* La2HgScS5 [Cmc21]: ML-HSE06 predicted electronic band gap 0.00 eV
* C$_2$H$_8$CaN$_8$O$_6$ [C2/c, monoclinic]: ML-HSE06 predicted electronic band gap 4.61 eV
* NaLi$_3$GeO$_4$ [I4/m, tetragonal]: ML-HSE06 predicted electronic band gap 5.69 eV
* P$_4$Te$_3$ [Pnma, orthorhombic]: ML-DD-RSH-CAM with spin-orbit coupling predicted electronic band gap 1.65 eV
* SiTe$_4$As$_3$Au$_{12}$ [Cmcm, orthorhombic]: ML-HSE06 predicted electronic band gap 0.00 eV
* Sr$_3$TiO$_5$ [I4/mcm, tetragonal]: ML-HSE06 predicted electronic band gap 4.52 eV
* Cs$_3$Bi(AsO$_4$)$_2$ [Pm, monoclinic]: ML-GW (G0W0@r2SCAN) predicted electronic band gap 5.63 eV
* SrAg$_6$O$_4$ [Pnna, orthorhombic]: ML-HSE06 predicted electronic band gap 2.04 eV
* NaScTe$_2$ [R$\bar{3}$m, rhombohedral]: ML-GW (G0W0@r2SCAN) predicted electronic band gap 1.90 eV
* CoHf(MoO$_4$)$_3$ [P2$_1$/c, monoclinic]: ML-HSE06 predicted electronic band gap 3.71 eV
* Fe$_7$Ga$_5$Al$_{19}$ [R3, rhombohedral]: ML-HSE06 predicted electronic band gap 0.27 eV
* CeHf$_7$O$_{16}$ [P1, triclinic]: an ML model of an optimally tuned hybrid with spin-orbit coupling predicted electronic band gap 4.30 eV